Machine-learning estimates, not calculations

ferroelectric orthorhombic hafnia, H_i-K_i associate by ML-HSE06 => binding energy of the complex ((H_i–K_i)^{2+} formed from H_i^{1+} + K_i^{1+}, positive = bound) -0.05 eV
monoclinic zirconium dioxide, As_Zr-Ga_Zr associate by ML-HSE06 => binding energy of the complex ((As_Zr–Ga_Zr)^{2+} formed from As_Zr^{1+} + Ga_Zr^{1+}, positive = bound) 0.44 eV
4H-silicon carbide, Si_C-V_C associate by ML-estimated HSE06 => binding energy of the complex (neutral defects, positive = bound) 1.21 eV
monoclinic aluminum oxide [C2/m, no. 12], diffusion of interstitial selenium, θ-phase, q = 0 by estimated r²SCAN => migration barrier 0.25 eV